Machine-learning estimates, not calculations

{"formula": "wurtzite AlN", "sg": "P63mc", "case": "nearest-neighbor pair of an Al_i interstitial and Li substituting for Al", "xc": "ML-HSE06", "remark": "shallow levels aren't counted", "transition level above valence band (+2/+1) [eV]": 0.9}
{"formula": "α-quartz SiO2", "case": "Sb atom occupying a Si site next to a vacancy on the Si site", "xc": "ML-predicted HSE06", "remark": "shallow levels aren't counted", "energy of the -1/-3 transition above the valence band top [eV]": 5.21}
{"formula": "monoclinic ZrO2", "case": "nearest-neighbor pair of chlorine substituting for oxygen and carbon on the zirconium site", "xc": "ML-estimated HSE06", "remark": "shallow levels aren't counted", "-3/-4 charge-state transition energy above the VBM [eV]": 5.09}
{"formula": "4H-SiC", "sg": "P63mc", "case": "Al at a site normally held by Si directly beside Al substituting for Si", "xc": "estimated HSE06", "remark": "shallow levels aren't counted", "ε(-1/-2) referenced to the valence band edge [eV]": 0.83}
{"formula": "zircon, ZrSiO4", "case": "Ga_Si-Nb_Zr complex", "xc": "ML-estimated HSE06", "remark": "shallow levels aren't counted", "position of the -1/-2 level above the VBM [eV]": 5.95}
{"formula": "hexagonal La2O3", "sg": "P-3m1", "case": "sulfur incorporated on the oxygen sublattice paired with the vanadium interstitial", "xc": "ML-estimated DFT-HSE06", "remark": "shallow levels aren't counted", "acceptor ionization energy (0/1-) [eV]": 4.59}
{"formula": "monoclinic HfO2", "case": "Ag on Hf's site next to Se on O's site", "xc": "ML-estimated HSE06", "remark": "shallow levels aren't counted", "transition level above valence band (-1/-3) [eV]": 2.86}
{"formula": "α-Al2O3", "case": "Fe_Al-Ga_Al pair", "xc": "estimated HSE06", "remark": "shallow levels aren't counted", "transition level above valence band (-2/-3) [eV]": 7.99}
{"formula": "zinc-blende InP", "case": "first-neighbour pair formed by As occupying one In site and Mo occupying one In site", "xc": "ML-predicted HSE06", "remark": "shallow levels aren't counted", "(+1/0) level measured from the valence band maximum [eV]": 1.13}
{"formula": "C", "sg": "Fd-3m", "case": "P at a site normally held by C paired with an extra H atom between lattice sites at nearest-neighbour distance", "xc": "ML-HSE06", "remark": "shallow levels aren't counted", "position of the +1/0 level above the VBM [eV]": 2.22}
{"formula": "rutile SnO2", "case": "Lu occupying one Sn site directly beside B substituting for Sn", "xc": "ML-estimated HSE06", "remark": "shallow levels aren't counted", "location of ε(-1/-2) above the valence band edge [eV]": 1.69}
{"formula": "diamond cubic Si", "sg": "Fd-3m", "case": "nearest-neighbor pair of an extra, interstitial fluorine atom and a Be_i interstitial", "xc": "ML-HSE06", "remark": "shallow levels aren't counted", "(+1/-1) level measured from the valence band maximum [eV]": 1.04}
{"formula": "wurtzite GaN", "sg": "P63mc", "case": "Ca occupying one Ga site with Nb substituting for Ga as its nearest neighbour", "xc": "ML-HSE06", "remark": "shallow levels aren't counted", "+1/0 level, VBM-referenced [eV]": 2.61}
{"formula": "bixbyite Sc2O3", "case": "Ni on Sc's site next to interstitial H", "xc": "ML-estimated HSE06", "remark": "shallow levels aren't counted", "energy of the -2/-3 transition above the valence band top [eV]": 5.29}
{"formula": "Hf0.5Zr0.5O2 in hafnia's polar orthorhombic form, with Hf and Zr in alternate (001) planes", "case": "W on the Zr sublattice directly beside Sc occupying one Hf site", "xc": "estimated HSE06", "remark": "shallow levels aren't counted", "location of ε(-2/-4) above the valence band edge [eV]": 5.17}
{"formula": "Si2N2O", "sg": "Cmc21", "case": "vacancy of Si next to interstitial Co", "xc": "estimated HSE06", "remark": "shallow levels aren't counted", "transition level above valence band (-1/-2) [eV]": 3.35}